Estimates for ideal, clean interfaces

When tetragonal CdZnTe₂(112) [zincblende (110)] on orthorhombic YF₃(010) is calculated with surrogate r²SCAN+rVV10, the work of separation is 0.3 J/m².
When Pm-3m RuAl(110) on P63/mmc InGaO3(11-20) is calculated with surrogate r²SCAN+rVV10 (remark: this method failed a lab check: work of separation), the work of separation is 1.98 J/m².
When fcc Au(111) on cubic BaTe(100) is calculated with surrogate r²SCAN+rVV10 (remark: this method failed a lab check: work of separation), the work of separation is 0.92 J/m².
We ran surrogate r²SCAN+rVV10 on P21/c HfO2(10-1) on I4/mmm BaO2(110) and found that its work of separation is 1.19 J/m².
When orthorhombic NiSi(001) on tetragonal Ta₂B(101) is calculated with surrogate r²SCAN+rVV10, the work of separation is 4.58 J/m².
We ran surrogate r²SCAN+rVV10 on orthorhombic Zr₂Se(110) on tetragonal CuInSe₂(110) (remark: this method failed a lab check: work of separation) and found that its work of separation is 2.22 J/m².
We ran surrogate r²SCAN+rVV10 on orthorhombic CsS(011) on orthorhombic TlI(010) and found that its work of separation is 0.24 J/m².
We ran surrogate r²SCAN+rVV10 on η′-Cu₆Sn₅(001) on antiperovskite K₃OI(100) (remark: this method failed a lab check: work of separation) and found that its work of separation is 1.21 J/m².